# Approximate values from a learned model (not simulated directly)

ML-r2SCAN meta-GGA run on Ca₅Sc₆Al₃Pd₄ (space group P6₃/mmc) finished: ΔHf = -0.52 eV atom⁻¹
ML-r2SCAN meta-GGA run on Ru (space group P63/mmc), dilute Pd solute finished: heat of solution with respect to the pure elemental solute = 0.72 eV